Predictions of a model fitted to DFT for materials that may not exist (not simulated directly).

Formula, Space group, Method, Predicted band-gap energy [eV]
AgBaAlWO6, P1, ML-r²SCAN, 2.51